Task: estimate the ML-r²SCAN+U result for monoclinic CoCr7F50Fe2Nb7 (space group Pm).
Answer: predicted electronic band gap 0.62 eV